Rough figures, taken from calculations and perturbed at random

With approximate DFT-r2SCAN, we obtain for the gallium–vacancy pair moving on the aluminum sublattice in θ-Al<sub>2</sub>O<sub>3</sub> (3- charge state) an E<sub>mig</sub> along [0 1 0] of 2.58 eV.

Calculations on Sb<sub>i</sub> diffusion in bixbyite O<sub>3</sub>Sc<sub>2</sub> (1+ charge state) with approximate DFT-HSE06 yield a migration barrier in all three dimensions of 2.5 eV.

With approximate DFT-r2SCAN, we obtain for Ag<sub>i</sub> diffusion in cadmium telluride (CdTe) (1+ charge state) a migration barrier in all three dimensions of 0.13 eV.

Calculations on Ni<sub>i</sub> diffusion in hexagonal BN (neutral charge state) with approximate DFT-HSE06 yield a ΔE<sub>m</sub> for migration in the (0 0 1) plane of 0.49 eV.

Calculations on Mo migration by the interstitial mechanism in ZrSiO4 [I41/amd] (zircon-type, charge +6) with approximate DFT-r2SCAN yield an E<sub>mig</sub> along [0 0 1] of 1.52 eV.

With approximate DFT-r2SCAN, we obtain for N<sub>i</sub> diffusion in β-Ga<sub>2</sub>O<sub>3</sub> (3+ charge state) an E<sub>mig</sub> along [0 1 0] of 1.17 eV.

Calculations on the tin–vacancy pair moving on the magnesium sublattice in magnesium oxide (MgO) (neutral charge state) with approximate DFT-r2SCAN yield a migration barrier in all three dimensions of 3.09 eV.

Calculations on Pd migration by the interstitial mechanism in HfZrO4 [Pc] (ordered ferroelectric, charge 0) with approximate DFT-r2SCAN yield an E<sub>mig</sub> along [1 0 0] of 0.93 eV.

With approximate DFT-r2SCAN, we obtain for In migration by the vacancy mechanism in Al [Fm-3m] (fcc, on Al's site, paired with a vacancy of Al) a migration barrier in all three dimensions of 1.31 eV.

With approximate DFT-r2SCAN, we obtain for Si migration by the interstitial mechanism in AlAs [F-43m] (zinc-blende, charge 0) (remark: At the highest saddle the closed shell isn't the lowest electronic state; If the spin changes on the way, to 2 unpaired electrons, the barrier in r2SCAN could be as low as 0.52 eV) a migration barrier in all three dimensions of 1.07 eV.

Calculations on the nickel–vacancy pair moving on the beryllium sublattice in wurtzite BeO (2- charge state, unpaired electrons: 2) with approximate DFT-r2SCAN yield a ΔE<sub>m</sub> for migration in the (0 0 1) plane of 1.78 eV.

With approximate DFT-r2SCAN, we obtain for the germanium–vacancy pair moving on the gold sublattice in Au a migration barrier in all three dimensions of 0.12 eV.

Calculations on Si<sub>i</sub> diffusion in bixbyite In<sub>2</sub>O<sub>3</sub> (4+ charge state) with approximate DFT-HSE06 yield a migration barrier in all three dimensions of 2.87 eV.

Calculations on Ar<sub>i</sub> diffusion in polar orthorhombic HfO<sub>2</sub> (neutral charge state) with approximate DFT-HSE06 yield an E<sub>mig</sub> along [1 0 0] of 1.76 eV.

With approximate DFT-r2SCAN, we obtain for Ag<sub>i</sub> diffusion in cuprite Cu<sub>2</sub>O (1+ charge state) (remark: The lowest form's or the saddle's largest moves, in the smaller cell and then in HSE06, add up to over 0.8 Å, so HSE06's value is less sure) a migration barrier in all three dimensions of 0.11 eV.

Calculations on Mo<sub>i</sub> diffusion in zinc-blende SZn (neutral charge state) with approximate DFT-HSE06 (remark: At the highest saddle the closed shell isn't the lowest electronic state; If the spin changes on the way, to 4 unpaired electrons, the barrier in r2SCAN could be as low as 0.73 eV; If the spin changes on the way, to 4 unpaired electrons, the barrier in HSE06 could be as low as 0.77 eV; If the spin changes on the way, to 2 unpaired electrons, the barrier in r2SCAN in the smaller cell could be as low as 1.20 eV) yield a migration barrier in all three dimensions of 2.1 eV.